Estimated by a model fitted to DFT

α-quartz SiO2, complex of Sb on the Si site and Zn replacing a Si atom
functional: ML-predicted HSE06
remark: shallow levels aren't counted
0/-1 ionization level above the VBM: 1.95 eV

monoclinic ZrO2 [P21/c], one H atom in an interstitial position in the first coordination shell of Re occupying one Zr site
functional: ML-estimated HSE06
remark: shallow levels aren't counted
-1/-2 thermodynamic level (from VBM): 4.85 eV

α-Al2O3, In_Al-P_Al complex
functional: ML-estimated HSE06
remark: shallow levels aren't counted
transition level above valence band (0/-2): 6.06 eV

3C-SiC, Hf-on-Si substitution with O occupying one C site as its nearest neighbour
functional: surrogate HSE06
remark: shallow levels aren't counted
+1/0 ionization level above the VBM: 1.95 eV

wurtzite GaN, C on Ga's site next to interstitial Co
functional: ML-predicted HSE06
remark: shallow levels aren't counted
ε(+2/+1) referenced to the valence band edge: 2.69 eV

diamond cubic Si [Fd-3m], Be on Si's site next to a vacancy of Si
functional: ML-estimated HSE06
remark: shallow levels aren't counted
ε(+1/0) above the valence band maximum: 0.07 eV

bixbyite Sc2O3, nearest-neighbor pair of a missing O atom and substitutional Cl on the O sublattice
functional: ML-estimated HSE06
remark: shallow levels aren't counted
E(0/-1) − E_VBM: 5.32 eV

monoclinic HfO2, substitutional In on the Hf site paired with Si occupying one O site at nearest-neighbour distance
functional: surrogate HSE06
remark: shallow levels aren't counted
transition level above valence band (+3/+1): 2.93 eV